Estimated by a model fitted to DFT

With ML-estimated HSE06, we obtain for a complex of F on the S site and substitutional Se on the S sublattice in molybdenite (MoS2) (P63/mmc) an association energy for F_S(0) + Se_S(0) → F_S–Se_S(0) of 0.05 eV.